Predictions of a model fitted to DFT for possibly hypothetical materials:

Within ML-r²SCAN+rVV10, Mg8Li2Ba2Cs2Sb9 [Pmm2, orthorhombic] is found to have a cohesion energy calculated with SO coupling of 2.87 eV per atom. Within ML-r2SCAN meta-GGA, Eu3GeSe [Imma] is found to have an absolute DOS spin polarization at E_F of 94.8 %.